# Surrogate-model predictions for known or invented materials

Crystal & Theory & Ideal work of separation (unrelaxed) [J/m²] \\
\hline
Re(0001)/1L-SnS$_2$ contact & ML-r²SCAN+rVV10 & 6.51 \\
monolayer BiOCl on Tl(0001) & ML-r²SCAN+rVV10 & 0.33 \\
monolayer HfS2 on Fe(110) & ML-r²SCAN+rVV10 & 1.65 \\
monolayer WSi2N4 on Os(0001) & ML-r²SCAN+rVV10 & 0.45 \\
RhTe$_2$/1L-Bi$_2$Se$_3$ contact & ML-r²SCAN+rVV10 & 0.30 \\
CoSi$_2$(111)/1L-SnSe contact & ML-r²SCAN+rVV10 & 0.94 \\
PtTe/1L-α-In$_2$Se$_3$ (tetrahedral In down) contact & ML-r²SCAN+rVV10 & 0.30 \\
monolayer SnSe2 on Au(110) & ML-r²SCAN+rVV10 & 0.99 \\
NiSi$_2$(110)/1L-SnS contact & ML-r²SCAN+rVV10 & 0.62 \\
Pd(111)/1L-PtTe$_2$ contact & ML-r²SCAN+rVV10 & 1.93 \\
RhTe$_2$/1L-PdS$_2$ contact & ML-r²SCAN+rVV10 & 0.32 \\
monolayer SnS2 on Ru(0001) & ML-r²SCAN+rVV10 & 6.29 \\
As(01$\bar{1}$2)/1L-SnS contact & ML-r²SCAN+rVV10 & 0.41 \\
Mg(0001)/1L-α-In$_2$Se$_3$ (octahedral In down) contact & ML-r²SCAN+rVV10 & 3.43 \\
RuO$_2$(110)/1L-MoSe$_2$ contact & ML-r²SCAN+rVV10 & 0.42 \\
graphite/1L-BiOCl contact & ML-r²SCAN+rVV10 & 0.25 \\
CoSi$_2$(110)/1L-MoTe$_2$ contact & ML-r²SCAN+rVV10 & 0.82 \\
monolayer PdSe2 on Os(10-10) & ML-r²SCAN+rVV10 & 4.60 \\
Al(111)/1L-SnS contact & ML-r²SCAN+rVV10 & 0.54 \\
Fe(100)/1L-PtS$_2$ contact & ML-r²SCAN+rVV10 & 3.29 \\
Sb(0001)/1L-PtTe$_2$ contact & ML-r²SCAN+rVV10 & 0.31 \\
NbS$_2$/1L-PbI$_2$ contact & ML-r²SCAN+rVV10 & 0.20 \\
Zn(0001)/1L-SnS contact & ML-r²SCAN+rVV10 & 0.54 \\
Mg(0001)/1L-ZrS$_2$ contact & ML-r²SCAN+rVV10 & 1.10 \\
CuZn(110)/1L-GaS contact & ML-r²SCAN+rVV10 & 0.30 \\
monolayer MoTe2 on Tl(0001) & ML-r²SCAN+rVV10 & 0.48 \\
TiS$_2$/1L-SnS contact & ML-r²SCAN+rVV10 & 0.40 \\
Cu$_3$Au(111)/1L-PtS$_2$ contact & ML-r²SCAN+rVV10 & 1.12 \\
Al(110)/1L-BiOCl contact & ML-r²SCAN+rVV10 & 0.34 \\
Hf(10$\bar{1}$0)/1L-WSSe (Se side down) contact & ML-r²SCAN+rVV10 & 1.50 \\
Pb(110)/1L-SnS contact & ML-r²SCAN+rVV10 & 0.48 \\
Sc(0001)/1L-MoSe$_2$ contact & ML-r²SCAN+rVV10 & 2.19 \\